Machine-learning estimates, not calculations

estimated DFT (r2SCAN) gives O-vacancy-assisted migration of O-site P in corundum aluminum(III) oxide (q=+1) a migration barrier of 2.76 eV.